crystal	symmetry	method	reflectivity at the dip [%]
Sr3Cu2O7	I4/mmm	ML-r2SCAN	36
ZrAgAl2	#123	ML-r2SCAN	43